Machine-learning estimates, not calculations

rhombohedral HgIn(10-14)/rhombohedral CaGa₂As₂(10-14) by estimated r²SCAN+rVV10 (remark: this method failed a lab check: work of separation) → ideal work of separation (W_sep) 0.9 J/m2
rhombohedral indium borate (10-11)/rhombohedral iridium trifluoride (01-12) by estimated r²SCAN+rVV10 → ideal work of separation (W_sep) 1.4 J/m2